Estimated by a model fitted to DFT

Task: estimate the ML-estimated HSE06 result for the Si_As–Ge_Ga pair in CuAu-I ordered InGaAs2 (ordered alloy phase).
Answer: binding energy (positive if they attract) (Ge_Ga(+1) + Si_As(-1) → Ge_Ga–Si_As(0)) 0.56 eV

Q: What does ML-estimated HSE06 give for the Sn_Ga–Cu_Ga pair in hexagonal GaN (remark: shallow levels aren't counted)?
A: The transition level below conduction band (+1/0) is 2.91 eV.

Task: estimate the surrogate HSE06 result for a substitutional vanadium impurity at the Si site next to a substitutional Li impurity at the C site in 4H-SiC (remark: shallow levels aren't counted).
Answer: transition level below conduction band (-1/-2) 1.14 eV

Task: estimate the ML-estimated HSE06 result for the Al_i–O_Al pair in α-Al2O3 (space group R-3c) (remark: shallow levels aren't counted).
Answer: transition level below conduction band (+3/+2) 6.31 eV

Q: What does ML-estimated HSE06 give for the Ca_In–Ca_In pair in zinc-blende InP (space group F-43m) (remark: shallow levels aren't counted)?
A: The transition level above valence band (0/-1) is 0.06 eV.

Q: What does estimated HSE06 give for the O_i–La_Hf pair in m-HfO2?
A: The binding energy (positive if they attract) (La_Hf(0) + O_i(+2) → La_Hf–O_i(+2)) is 0.96 eV.

Q: What does ML-HSE06 give for the C_i–K_Al pair in 2H-AlN?
A: The binding energy (positive if they attract) (K_Al(0) + C_i(+2) → K_Al–C_i(+2)) is 2.92 eV.

Q: What does ML-predicted HSE06 give for the Si_O–Ag_Zn pair in B4 ZnO (remark: shallow levels aren't counted)?
A: The transition level above valence band (+1/0) is 1.7 eV.

Q: What does ML-predicted r2SCAN give for W migration by the interstitial mechanism in ZrO2 (space group P42/nmc) (tetragonal, charge +6)?
A: The migration barrier is 3.27 eV.

Q: What does ML-estimated r2SCAN give for interstitial Fe diffusion in GeO2 (space group P3121) (α-quartz, q=0)?
A: The migration barrier is 0.37 eV.

Task: estimate the ML-HSE06 result for O-vacancy-assisted migration of O-site Ga in Y3Al5O12 (space group Ia-3d) (garnet, q=-1).
Answer: migration barrier 3.39 eV

Task: estimate the ML-HSE06 result for the Sb_Si–F_Ge pair in zinc-blende SiGe (ordered alloy phase) (remark: shallow levels aren't counted).
Answer: transition level above valence band (+1/0) 0.45 eV

Q: What does ML-HSE06 give for the Mn_i–La_Zn pair in zinc-blende ZnS (remark: shallow levels aren't counted)?
A: The transition level below conduction band (+2/+1) is 1.23 eV.

Task: estimate the ML-HSE06 result for the Mg_Ti–Hf_Ti pair in tetragonal SrTiO3.
Answer: binding energy (positive if they attract) (between neutral defects) 0.03 eV

Task: estimate the ML-estimated HSE06 result for the Ta_Ga–As_Ga pair in zinc-blende GaAs (remark: shallow levels aren't counted).
Answer: transition level above valence band (+3/+2) 0.06 eV

Q: What does surrogate HSE06 give for the Be_i–Se_Si pair in diamond cubic Si (space group Fd-3m) (remark: shallow levels aren't counted)?
A: The transition level above valence band (+1/0) is 0.82 eV.